At the ML model of the study of adsorption in HSE06 (starting from r2SCAN's structures) level, the (123) face of orthorhombic Sm-Ga-Fe-Ni compound Sm3Ga7Fe3Ni (Immm, #71) shows an adsorption energy E_ads of H at the HSE06 level of -0.7 eV. At the ML-r2SCAN level, the (111) face of cubic Nb3Zn3S (niobium zinc sulfide) (Fd-3m, #227) shows a chlorine adsorption energy calculated with the r²SCAN functional of -2.8 eV. According to ML-r2SCAN, the (001) face of tetragonal Al8As7Ir14N5 (P-42m, #111) has a ΔE_HCOO* (r2SCAN) of -1.5 eV. According to an ML model of the study of adsorption in HSE06 (starting from r2SCAN's structures), the (-111) surface of CoNi7In8 (P-1) has an adsorption energy E_ads of Cl at the HSE06 level of -1.2 eV. At the ML model of the study of adsorption in HSE06+D4 (starting from r2SCAN+rVV10's structures) level, the (010) surface of Zr2Rh2Ca (Cmmm) shows an adsorption energy of oxygen from HSE06 with the D4 dispersion correction of -2.3 eV. At the ML-RPBE level, the (101) face of orthorhombic ZrMn6Ge6 (zirconium manganese germanide) (Immm, #71) shows a DFT (RPBE) adsorption energy for N* of -0.4 eV. At the ML-BEEF-vdW, on RPBE's structures level, the (111) surface of Nb3Mn3C (Fd-3m) shows a BEEF-vdW hydrogen adsorption energy E_ads of -1.0 eV. According to ML-RPBE, the (112) face of tetragonal Ti-Ni compound TiNi2 (I4/mmm, #139) has a DFT (RPBE) adsorption energy for H* of -0.6 eV. According to ML-RPBE, the (010) face of orthorhombic RhPdB (rhodium palladium boride) (Fdd2, #43) has a DFT (RPBE) adsorption energy for H* of -0.3 eV. According to ML-RPBE, the (110) surface of V3Rh2 (I4/mmm) has a DFT (RPBE) adsorption energy for O* of -2.1 eV. According to an ML model of the study of adsorption in HSE06 (starting from r2SCAN's structures), the (01-15) surface of Cu3NiTe8 (R-3) has an adsorption energy E_ads of H at the HSE06 level of 0.1 eV. At the ML-RPBE level, the (11-21) face of hexagonal Fe6Co6SiP5 (P-62m, #189) shows a DFT (RPBE) adsorption energy for N* of -0.5 eV. At the ML model of the study of adsorption in HSE06+D4 (starting from r2SCAN's structures) level, the (111) surface of SrCa7Mg4Te4O24 (I-42m) shows an E_ads of OH (HSE06+D4) of 0.5 eV. At the ML model of the study of adsorption in HSE06 (starting from r2SCAN's structures) level, the (012) face of triclinic Sm3YZn4P4O4 (P-1, #2) shows an adsorption energy E_ads of O at the HSE06 level of 0.7 eV. According to ML-RPBE, the (010) face of orthorhombic Ba-Mg-In compound BaMg5In2 (Immm, #71) has a RPBE Ead(CH3) of 0.5 eV. At the ML-RPBE level, the (100) surface of BaLaAg10 (Pmmm) shows a DFT (RPBE) adsorption energy for H* of -0.2 eV. At the ML-r2SCAN level, the (20-25) face of rhombohedral Cu-Au-Al compound CuAu4Al2 (R-3m, #166) shows a ΔE_H2O* (r2SCAN) of -0.8 eV. According to ML-r2SCAN, the (110) surface of SrBe2As2 (P-1) has a ΔE_H2O* (r2SCAN) of -1.0 eV. At the ML model of the study of adsorption in HSE06 (starting from r2SCAN's structures) level, the (010) surface of SrCo2O4 (P21/m) shows a H2O adsorption energy (HSE06) of -1.2 eV. According to an ML model of the study of adsorption in HSE06 (starting from r2SCAN's structures), the (001) face of tetragonal BaPa4O10 (barium protactinium oxide) (I4/mmm, #139) has an adsorption energy E_ads of S at the HSE06 level of -1.2 eV. At the ML-RPBE level, the (11-20) face of rhombohedral SnGe7Se8 (R3m, #160) shows a RPBE Ead(CO) of -0.1 eV. According to ML-RPBE, the (001) face of orthorhombic KIrPtBaAs (Imm2, #44) has a DFT (RPBE) adsorption energy for N* of 1.4 eV. According to ML-RPBE, the (1-11) surface of Ca2PbZrO6 (P-1) has a DFT (RPBE) adsorption energy for H* of -1.4 eV. According to ML-RPBE, the (100) surface of Pr15ZrTe4S13 (Pm-3) has a DFT (RPBE) adsorption energy for N* of -0.7 eV. According to an ML model of the study of adsorption in HSE06+D4 (starting from r2SCAN's structures), the (110) surface of Zr2Rh2In (P4/mbm) has an adsorption energy of chlorine from HSE06 with the D4 dispersion correction of -2.4 eV. According to ML-RPBE, the (10-10) face of trigonal Sc-Pd-Cu compound Sc3Pd2Cu (P-3m1, #164) has a DFT (RPBE) adsorption energy for C* of 1.9 eV. At the ML model of the study of adsorption in HSE06+D4 (starting from r2SCAN's structures) level, the (001) face of orthorhombic V-Mn-Al compound V5Mn6Al (Immm, #71) shows an adsorption energy of sulfur from HSE06 with the D4 dispersion correction of -3.2 eV. According to ML-RPBE, the (110) face of cubic Pt-W compound PtW3 (Fm-3m, #225) has a DFT (RPBE) adsorption energy for S* of -2.6 eV. At the ML-RPBE level, the (31-2) surface of La8Co3Pd2 (C2/m) shows a DFT (RPBE) adsorption energy for C* of 2.0 eV. According to ML-RPBE, the (11-22) face of trigonal Hf3AsN3 (P-31m, #162) has a DFT (RPBE) adsorption energy for H* of -0.2 eV. At the ML-BEEF-vdW, on RPBE's structures level, the (010) face of monoclinic Mg-Cu-Sn compound MgCu47Sn16 (Cm, #8) shows a BEEF-vdW sulfur adsorption energy E_ads of -1.4 eV. According to ML-RPBE, the (010) face of orthorhombic Ti-Th-Co compound Ti2ThCo (Pnma, #62) has a DFT (RPBE) adsorption energy for H* of -0.9 eV.